Properties predicted by machine learning for possibly hypothetical materials (not first-principles results):

According to ML-r2SCAN+U, a neutral Rb vacancy in RbZrVF7 (Cmcm) (Rb-rich) has a formation enthalpy of 3.26 eV.
At the ML-DFT-r2SCAN level, the neutral Ta vacancy in BiO$_{5}$SrTa (C2/c) (Ta-rich limit) shows a formation enthalpy of 14.85 eV.
According to ML-DFT-r2SCAN, a neutral Sn vacancy in Zr2Ti3Sn4 (P21/c) (Sn-rich) has a formation enthalpy of 3.04 eV.
According to ML-DFT-r2SCAN, the neutral Mo vacancy in molybdenum monocarbide (P-6m2) (Mo-rich limit) has a formation enthalpy of 6.21 eV.
At the ML-DFT-r2SCAN level, the neutral O vacancy in Ca$_{2}$O$_{11}$Sc$_{6}$ (P2$_{1}$/c) (O-rich limit) shows a formation enthalpy of 6.73 eV.
According to ML-DFT-r2SCAN, the neutral Fe vacancy in Bi$_{2}$Fe$_{3}$Ga$_{2}$Pd$_{4}$W (I-4c2) (Fe-rich limit) has a formation enthalpy of 0.36 eV.
According to ML-DFT-r2SCAN, a neutral W vacancy in W7TcSi2 (P4/mmm) (W-rich) has a formation enthalpy of 1.80 eV.
At the ML-DFT-r2SCAN level, the neutral Ti vacancy in GeSi$_{7}$Ti$_{8}$ (P-1) (Ti-rich limit) shows a formation enthalpy of 2.99 eV.
According to ML-r2SCAN+U, the neutral O vacancy in Al$_{2}$MoO$_{6}$Sc (R-3m) (O-rich limit) has a formation enthalpy of 6.33 eV.
At the ML-DFT-r2SCAN level, the neutral Rh vacancy in AlRh (Pmma) (Rh-rich limit) shows a formation enthalpy of 2.36 eV.
At the ML-r2SCAN+rVV10 level, the neutral Ge vacancy in Bi$_{5}$Ge$_{2}$ (P2$_{1}$/m) (Ge-rich limit) shows a formation enthalpy of 0.51 eV.
According to ML-DFT-r2SCAN, the neutral Cr vacancy in Cr$_{2}$Si (P31m) (Cr-rich limit) has a formation enthalpy of 1.06 eV.
According to ML-r2SCAN+rVV10, the neutral Sb vacancy in F$_{12}$Sb$_{2}$Sr (P-1) (Sb-rich limit) has a formation enthalpy of 14.79 eV.
According to ML-DFT-r2SCAN, a neutral N vacancy in Hf2ZrGaN (Cmcm) (N-rich) has a formation enthalpy of 4.76 eV.
According to ML-DFT-r2SCAN, the neutral Cu vacancy in Cu$_{2}$GaPt$_{3}$ (Pmm2) (Cu-rich limit) has a formation enthalpy of 0.77 eV.
At the ML-DFT-r2SCAN level, the neutral P vacancy in CHf$_{5}$P$_{3}$ (P6$_{3}$/mcm) (P-rich limit) shows a formation enthalpy of 3.18 eV.
According to ML-r2SCAN+rVV10, the neutral N vacancy in GeN$_{2}$Sn (Pmc2$_{1}$) (N-rich limit) has a formation enthalpy of 1.74 eV.
At the ML-DFT-r2SCAN level, the neutral Se vacancy in C$_{2}$HfSe$_{2}$Th$_{2}$ (I4$_{1}$/acd) (Se-rich limit) shows a formation enthalpy of 4.01 eV.
According to ML-DFT-r2SCAN, the neutral O vacancy in MgO$_{6}$Sc$_{2}$Zr (Ibca) (O-rich limit) has a formation enthalpy of 6.85 eV.
According to ML-DFT-r2SCAN, a neutral Cu vacancy in CuP2O6 (P-1) (Cu-rich) has a formation enthalpy of 4.69 eV.
According to ML-DFT-r2SCAN, the neutral Ga vacancy in Ba$_{6}$Ga$_{5}$N (R-3c) (Ga-rich limit) has a formation enthalpy of 1.52 eV.
At the ML-DFT-r2SCAN level, a neutral Ag vacancy in AgCuSe2 (P21/c) (Ag-rich) shows a formation enthalpy of 0.45 eV.
At the ML-DFT-PBEsol level, the neutral Mg vacancy in Mg$_{3}$Os$_{2}$P$_{2}$ (C2/m) (Mg-rich limit) shows a formation enthalpy of 1.51 eV.
According to ML-r2SCAN+rVV10, the neutral Te vacancy in GeK$_{6}$SiTe$_{6}$ (P-1) (Te-rich limit) has a formation enthalpy of 2.01 eV.
At the ML-r2SCAN+U level, a neutral O vacancy in Li2NiZrO4 (Pmn21) (O-rich) shows a formation enthalpy of 5.80 eV.
According to ML-DFT-r2SCAN, the neutral Fr vacancy in BrFr$_{2}$HO (P2$_{1}$/m) (Fr-rich limit) has a formation enthalpy of 4.01 eV.
According to ML-r2SCAN+rVV10, the neutral Ir vacancy in IrScSe$_{3}$ (Pnma) (Ir-rich limit) has a formation enthalpy of 2.14 eV.
At the ML-DFT-r2SCAN level, a neutral S vacancy in Li2HfS3 (C2/m) (S-rich) shows a formation enthalpy of 4.48 eV.
At the ML-DFT-r2SCAN level, the neutral Se vacancy in AsInSeZn (Pca2$_{1}$) (Se-rich limit) shows a formation enthalpy of 3.23 eV.
According to ML-DFT-r2SCAN, the neutral Br vacancy in Ba$_{2}$BrSb (R-3m) (Br-rich limit) has a formation enthalpy of 4.23 eV.
According to ML-DFT-r2SCAN, a neutral Si vacancy in SrSiTeO6 (P312) (Si-rich) has a formation enthalpy of 14.15 eV.
According to ML-DFT-r2SCAN, the neutral Ir vacancy in AlHoIr (Pnma) (Ir-rich limit) has a formation enthalpy of 2.76 eV.